Machine-learning estimates, not calculations

ML-estimated r2SCAN+rVV10 run on Zn(0001)/CaZrO₃(001) (orthorhombic perovskite type) stack (remark: this method failed a lab check: a work of adhesion's change between two substrates) finished: W_sep = 0.79 J/m^2
ML-estimated r2SCAN+rVV10 run on tetragonal Ti₄O₅(001)/orthorhombic TaB(010) finished: W_sep = 3.85 J/m^2
ML-estimated r2SCAN+rVV10 run on Hf(0001)/ZnO(101̄0) (wurtzite type) stack (remark: this method failed a lab check: a work of adhesion's change between two substrates) finished: W_sep = 2.93 J/m^2
ML-estimated r2SCAN+rVV10 run on TiSi₂(010) [Fddd]/hexagonal Y₅Ge₃(0001) finished: W_sep = 2.98 J/m^2